Estimates from a network trained on simulations for materials that may not exist.

Compound & Space group & Case & Functional & Remark & Result \\
\hline
NiCu$_2$GeP$_4$ & No. 139 & - & ML-r2SCAN+rVV10 & - & shear modulus 54 GPa \\
Sc$_2$SiSe$_5$O$_{16}$ & No. 1 & Si vacancy (VSi) & ML-HSE06 & further charges may be stable & transition level above valence band (+1/0) 1.35 eV \\
WSi$_2$ (001) [I4/mmm]/ZnSnP$_2$ (110) [I$\bar{4}$2d], lattice match 2 & - & - & ML-r2SCAN+rVV10 with HSE06 band edges & this method failed a lab check & electron barrier 0.90 eV \\
monolayer GaTe on TiTe2 & - & - & ML-r2SCAN+rVV10 & - & unrelaxed work of separation 0.24 J/m² \\